Estimates, from a fitted model

# ML-estimated melting point [K]; ML-estimated coefficient of thermal conductivity [W/m·K]; ML-estimated bulk modulus K [GPa]
Os6TaY3 = 2463, 8.0, 218
TiNa2O3 = 1273, 2.85, 65
CrRbO2 = 1847, 3.66, 129
GaS3 = 853, 3.12, 23.3
Li4GeSe4 = 1031, 1.95, 29.5
OCl = 157, 2.28, 6.7
Co7V12 = 1620, 14.8, 204
SrZnSn = 1237, 2.54, 42.4
PtRb2Br6 = 797, 0.65, 13.9
Ba3Ge6S12N2 = 1180, 1.06, 36.6
SiSCl2 = 374, 2.43, 9.4
In2SnTe4 = 898, 0.65, 25.8
BiCs3Br6 = 865, 0.291, 11.4
F3OP = 300, 1.79, 11.1
ReHfK2Cs2Cl12 = 828, 0.54, 14.3
Pd7N3 = 1291, 12.9, 193
CeCs8O6 (No. 148) = 997, 0.75, 27.5
Pt3Ni3GdLa7 = 1244, 2.41, 64
Gd2O17 = 594, 1.72, 28.1
I2O7 = 465, 5.6, 28.2
YK6Sb3 = 1107, 0.90, 18.5
TiMg2 = 1170, 23.8, 59
SmCs3Cl6 = 1111, 0.62, 15.3
NiZrS = 1702, 7.4, 140